# Approximate values from a learned model for materials that may not exist (not simulated directly)

When V5Nb2Mn5 (C2/m) is calculated with ML-r²SCAN, the volume is 14.0 Å³/atom.
When BaGa2As2O7 (Pnma) is calculated with ML-r²SCAN, the volume is 16.4 Å³/atom.
We ran ML-r²SCAN on MgFe9Co3Sn3 (Cmm2) and found that its volume is 13.8 Å³/atom.
We ran ML-r²SCAN on Al4ZrO8 (C2/m) and found that its volume is 11.0 Å³/atom.